At the ML-DFT-PBEsol level, tetragonal Zr₃Sc₃Ga₇ (space group P4̄) shows a shear modulus of 53 GPa.

According to ML-r²SCAN with HSE06's shift, La–Y–Hf–O glass (17.1 at.% La, 15.9 at.% Y, 5.8 at.% Hf and 61.2 at.% O) (remark: a learned potential made the glass; this method failed a lab check) has a predicted optical gap E_opt from Tauc extrapolation of 5.22 eV.

According to ML-DFT-r2SCAN, GeTeSeS glass (atomic ratio Ge:Te:Se:S = 52:16:12:20) (remark: a learned potential made the glass) has a static dielectric constant of 23.0.

According to ML-DFT-r2SCAN, orthorhombic GdYScSbO₇ (space group Imma) has an effective mass of a hole (m*h) of 1.43 m₀.

At the ML model of a learned potential level, AsTe glass (atomic ratio As:Te = 11:89) shows a mass density ρm of 5.79 g cm⁻³.

At the ML-DFT-r2SCAN level, a neutral Al vacancy (V_Al) in tetragonal WNi₁₃Pd₂Al₄ (space group P4/m) (Al-rich) shows a defect formation enthalpy ΔHf of 3.47 eV.

According to ML-DFT-HSE06, an O vacancy (V_O) in monoclinic LiMo₃O(PO₄)₃ (space group P2₁/m) (remark: further charges may be stable) has a transition level ε(+/0) measured from the VBM of 0.73 eV.

At the ML-DFT-HSE06 level, monoclinic RbGdGeS₄ (space group P2₁) shows a predicted energy gap of 3.50 eV.

At the ML-DFT-r2SCAN level, La3AgSn4P4Pd9 (space group P-6m2) shows an E_form of -0.79 eV atom⁻¹.

According to ML-DFT-r2SCAN, orthorhombic La₂Ag₅B₄ (space group Fmmm) has a bulk modulus B of 101 GPa.

According to ML-DFT-r2SCAN, NiSi2 on 6H-SiC(0001) has an interfacial energy γ of 1.57 J/m2.

At the ML-DFT-r2SCAN level, Sb in the Ti matrix (T = 550 K) shows a grain-boundary segregation free energy ΔG_seg of -0.31 eV.

At the ML-r²SCAN+rVV10 level, a film of rhombohedral NiS(112̄0) on tetragonal Cu₂S(101) (remark: this method failed a lab check) shows a W_sep of 0.95 J/m2.

According to ML-DFT-HSE06, rhombohedral Sr₃CoPtO₆ (space group R3̄c) has a predicted energy gap of 3.85 eV.

According to ML-DFT-r2SCAN, a neutral La vacancy in La5Sn3 (space group P63/mcm) (La-rich) has a defect formation enthalpy ΔHf of 1.74 eV.

At the ML-r²SCAN+rVV10 level, a film of cubic Ag(111) on orthorhombic Cs₂S(100) (remark: this method failed a lab check) shows a W_sep of 0.34 J/m2.